Calculated results with some random noise added

F on O's site next to Mg on Al's site in α-Al2O3 [R-3c] was studied in approximate HSE06, where its binding energy (positive if they attract) (F_O(+1) + Mg_Al(0) → F_O–Mg_Al(+1)) equals 0.42 eV.
Within approximate HSE06, the Li-Li pair (Li$_{Ga}$–Li$_{Ga}$) in wurtzite GaN (remark: the host may rearrange around Li_Ga–Li_Ga(0)) is found to have a binding energy (positive if they attract) (Li_Ga(0) + Li_Ga(0) → Li_Ga–Li_Ga(0)) of 2.16 eV.